Predictions of a model fitted to DFT for materials that may not exist (not calculations).

| Crystal | Space group | Method | ħω_p [eV] |
|---|---|---|---|
| BiV₄Se₈ | R-3m, rhombohedral | ML-r2SCAN | 1.10 |
| Ti₃ScGa₂N₂ | P3m1, trigonal | ML-r2SCAN | 3.26 |
| SrLaIn2Ga2Pd2 | Pmmn | ML-r2SCAN | 3.56 |
| Al5Ga5Re8 | P6/mmm | ML-r2SCAN | 2.78 |